compound	symmetry	functional	result
single-layer Bi2Se3 on a ZrSiS electrode	-	ML-r2SCAN+rVV10	unrelaxed separation energy per unit area 0.30 J/m^2
CaIrSi2	Pnma	ML-DFT-r2SCAN	G 68 GPa